Machine-learning estimates, not calculations

## corundum (alumina), defect pair of a substitutional strontium impurity at the aluminum site and a substitutional manganese impurity at the aluminum site
estimated hybrid DFT (HSE06) results
remark: shallow levels aren't counted
(-2/-1) level relative to the valence band maximum: 4.29 eV